Surrogate-model predictions

ML-estimated r2SCAN+rVV10 predicts that P4/mmm FePt(001) on P63/mmc Hf2S(0001) has a work of separation of 4.79 J/m².

ML-estimated r2SCAN+rVV10 predicts that rhombohedral Bi (01-12) deposited on cuprite Cu2O (110) (remark: this method failed a lab check: work of separation) has a work of separation of 1.08 J/m².

ML-estimated r2SCAN+rVV10 gives tetragonal W5Si3 (100) deposited on α-W (100) a work of separation of 3.87 J/m².

ML-estimated r2SCAN+rVV10 predicts that R-3 BaSnF6(11-20) on P-3m1 SrMg2Sb2(0001) has a work of separation of 0.61 J/m².

ML-estimated r2SCAN+rVV10 predicts that tetragonal Ta2Se (001) deposited on hexagonal Nb3Te4 (10-10) has a work of separation of 0.81 J/m².

ML-estimated r2SCAN+rVV10 predicts that rock-salt GdSb (100) deposited on trigonal SnS2 (0001) (remark: this method failed a lab check: work of separation) has a work of separation of 1.25 J/m².

ML-estimated r2SCAN+rVV10 predicts that Pm-3m YZn(110) on Cmcm Nb2B3(010) has a work of separation of 3.15 J/m².

ML-estimated r2SCAN+rVV10 predicts that the Ni (111)/Sr-terminated SrZrO3 (010) interface (remark: this method failed a lab check: a work of adhesion's change between two substrates) has a work of separation of 1.3 J/m².

ML-estimated r2SCAN+rVV10 gives Cmcm TaB(001) on Pnma Ca2Si(100) (remark: this method failed a lab check: work of separation) a work of separation of 2.11 J/m².

ML-estimated r2SCAN+rVV10 gives the Fe (110)/CaF2 (110) interface (remark: this method failed a lab check: a work of adhesion's change between two substrates) a work of separation of 0.58 J/m².

ML-estimated r2SCAN+rVV10 predicts that TiN(001) on InTaO4(010) (wolframite structure) (remark: this method failed a lab check: a work of adhesion's change between two substrates) has a work of separation of 1.39 J/m².

ML-estimated r2SCAN+rVV10 predicts that P4/mbm Nb3Si2(110) on Fm-3m Pt(111) has a work of separation of 5.61 J/m².

ML-estimated r2SCAN+rVV10 predicts that Fm-3m Ni(100) on P4/nmm ZrS(001) has a work of separation of 2.53 J/m².

ML-estimated r2SCAN+rVV10 gives rhombohedral Sr2NI (0001) deposited on cubic Cs2SnCl6 (111) a work of separation of 0.15 J/m².

ML-estimated r2SCAN+rVV10 gives I4/mmm TiGa3(112) on R-3c Ga2O3(01-12) (remark: this method failed a lab check: work of separation) a work of separation of 1.9 J/m².

ML-estimated r2SCAN+rVV10 predicts that fcc Pd (110) deposited on hexagonal Sc2O2S (0001) (remark: this method failed a lab check: work of separation) has a work of separation of 1.22 J/m².